Machine-learning estimates, not calculations

TaAs(001) grown on TbAsO4(110) by ML-r2SCAN+rVV10 (remark: this method failed a lab check: work of separation) -> work of separation 2 J/m²
BaNbO3(111) grown on MoN(11-20) by ML-r2SCAN+rVV10 -> work of separation 4.1 J/m²
VNi3(001) grown on CdCN2(01-12) by ML-r2SCAN+rVV10 (remark: this method failed a lab check: work of separation) -> work of separation 2 J/m²
BaNb7O9(001) grown on CuAl2(110) by ML-r2SCAN+rVV10 -> work of separation 1.3 J/m²
PtTe(0001) grown on IrO2(101) by ML-r2SCAN+rVV10 -> work of separation 0.9 J/m²
Pd(001) on ReB2(11−20) by ML-r2SCAN+rVV10 (remark: this method has passed no lab check, and failed one on pairs that react) -> work of separation 4.7 J/m²
Sm2O2S(0001) grown on Bi4O7(010) by ML-r2SCAN+rVV10 -> work of separation 0.8 J/m²
LaCd(110) grown on Cu3VS4(110) by ML-r2SCAN+rVV10 (remark: this method failed a lab check: work of separation) -> work of separation 1.9 J/m²
LaPb3(110) grown on ZrC(100) by ML-r2SCAN+rVV10 -> work of separation 1.6 J/m²
Nb5Si3(101) grown on ZrTe(10-11) by ML-r2SCAN+rVV10 -> work of separation 3.4 J/m²
C2/m Y2Si2O7(110) on P-3m1 Pr2O2S(0001) by ML-r2SCAN+rVV10 -> work of separation 1.4 J/m²
ScGe(111) grown on CoGe2(201) by ML-r2SCAN+rVV10 -> work of separation 2.1 J/m²